Surrogate-model predictions

Task: estimate the estimated HSE06 result for a complex of a gallium-on-aluminum substitution and interstitial potassium in AlN (aluminium nitride).
Answer: Eb (neutral pair from neutral constituents, positive if bound) 0.1 eV

Task: estimate the surrogate HSE06 result for Mg on In's site next to interstitial F in zinc-blende InP (space group F-43m).
Answer: Eb (Fermi energy at the conduction band edge, positive if bound) -0.13 eV

Q: What does ML-predicted HSE06 give for C on W's site next to a vacancy of W in 2H-WSe2 (space group P63/mmc)?
A: The Eb ((C_W-V_W)[0] from C_W[0] + V_W[0], positive if bound) is 0.99 eV.

Q: What does estimated HSE06 give for a complex of a tellurium-on-arsenic substitution and an yttrium-on-gallium substitution in CuAu-type InGaAs2 (ordered alloy phase)?
A: The Eb (Fermi energy at the conduction band edge, positive if bound) is 0.03 eV.

Task: estimate the surrogate HSE06 result for a complex of interstitial sodium and a native silicon interstitial in Si (elemental silicon).
Answer: Eb (neutral pair from neutral constituents, positive if bound) 1.06 eV

Q: What does estimated HSE06 give for a complex of a lanthanum-on-titanium substitution and a silicon-on-titanium substitution in anatase titanium(IV) oxide?
A: The Eb (Fermi energy at mid-gap, positive if bound) is 0.3 eV.

Task: estimate the ML-estimated HSE06 result for a complex of a sulfur-on-carbon substitution and a tin-on-carbon substitution in 3C-carborundum.
Answer: Eb (Fermi energy at the valence band edge, positive if bound) -1.03 eV

Task: estimate the estimated HSE06 result for a complex of a gallium-on-oxygen substitution and interstitial copper in theta-aluminum(III) oxide.
Answer: Eb (Fermi energy at the valence band edge, positive if bound) -3.6 eV

Q: What does ML-estimated HSE06 give for Sc on Hf's site next to interstitial F in HfSiO4 (space group I41/amd)?
A: The Eb (neutral pair from neutral constituents, positive if bound) is 1.2 eV.

Q: What does ML-HSE06 give for a complex of a calcium-on-gallium substitution and interstitial potassium in GaN (gallium mononitride)?
A: The Eb ((Ca_Ga-K_i)[1+] from Ca_Ga[0] + K_i[1+], positive if bound) is 0.36 eV.

Q: What does ML-predicted HSE06 give for a complex of a lutetium-on-hafnium substitution and a phosphorus-on-hafnium substitution in m-hafnium(IV) oxide?
A: The Eb ((Lu_Hf-P_Hf)[4−] from Lu_Hf[1−] + P_Hf[3−], positive if bound) is -0.38 eV.

Task: estimate the ML-predicted HSE06 result for a complex of a substitutional gallium impurity and a substitutional magnesium impurity in cubic diamond (carbon).
Answer: Eb (neutral pair from neutral constituents, positive if bound) 4.69 eV

Q: What does ML-estimated HSE06 give for a complex of a lanthanum-on-zirconium substitution and interstitial chromium in HfZrO4 (hafnium zirconate) (space group Pc) (ordered alloy phase)?
A: The Eb (Fermi energy at the conduction band edge, positive if bound) is 0.1 eV.

Q: What does ML-estimated HSE06 give for In on Ga's site next to Sr on Ga's site in β-Ga2O3 (space group C2/m)?
A: The Eb (Fermi energy at the conduction band edge, positive if bound) is -0.04 eV.

Task: estimate the ML-estimated HSE06 result for a complex of a sodium-on-zinc substitution and a tungsten-on-zinc substitution in InGaZnO4 (indium gallium zinc oxide) (space group P2/m) (ordered alloy phase).
Answer: Eb ((Na_Zn-W_Zn)[2+] from Na_Zn[1−] + W_Zn[3+], positive if bound) 1.11 eV

Q: What does estimated HSE06 give for Li on Ge's site next to Mg on Ge's site in alpha-quartz GeO2 (space group P3121)?
A: The Eb ((Li_Ge-Mg_Ge)[1+] from Li_Ge[1+] + Mg_Ge[0], positive if bound) is 2.82 eV.

Q: What does surrogate HSE06 give for a complex of a niobium-on-lanthanum substitution and a native oxygen interstitial in hexagonal lanthanum sesquioxide?
A: The Eb ((Nb_La-O_i)[3+] from Nb_La[2+] + O_i[1+], positive if bound) is 0.13 eV.

Q: What does ML-HSE06 give for Re on W's site next to a vacancy of W in 2H-WS2 (space group P63/mmc)?
A: The Eb ((Re_W-V_W)[2−] from Re_W[0] + V_W[2−], positive if bound) is 1.27 eV.

Q: What does estimated HSE06 give for a complex of an indium-on-silicon substitution and a native nitrogen interstitial in β-trisilicon tetranitride (space group P63/m)?
A: The Eb ((In_Si-N_i)[1+] from In_Si[0] + N_i[1+], positive if bound) is 1.3 eV.

Task: estimate the estimated HSE06 result for C on Mo's site next to interstitial F in 2H-MoS2 (space group P63/mmc).
Answer: Eb ((C_Mo-F_i)[0] from C_Mo[0] + F_i[1−] + h⁺, positive if bound) 0.67 eV

Task: estimate the ML-HSE06 result for a complex of a cadmium-on-strontium substitution and a vacancy on the strontium sublattice in antiferrodistortive strontium titanium trioxide.
Answer: Eb (neutral pair from neutral constituents, positive if bound) 0.13 eV

Q: What does ML-HSE06 give for a complex of a tantalum-on-beryllium substitution and a vacancy on the oxygen sublattice in wurtzite beryllium monoxide?
A: The Eb ((Ta_Be-V_O)[2−] from Ta_Be[2−] + V_O[0], positive if bound) is 4.79 eV.

Q: What does estimated HSE06 give for a complex of a calcium-on-silicon substitution and a vacancy on the oxygen sublattice in quartz (silicon(IV) oxide) (space group P3221)?
A: The Eb ((Ca_Si-V_O)[0] from Ca_Si[0] + V_O[0], positive if bound) is 5.56 eV.

Q: What does estimated HSE06 give for a complex of a gallium-on-selenium substitution and a vacancy on the zinc sublattice in ZnSe (zinc monoselenide)?
A: The Eb ((Ga_Se-V_Zn)[2−] from Ga_Se[0] + V_Zn[2−], positive if bound) is 0.52 eV.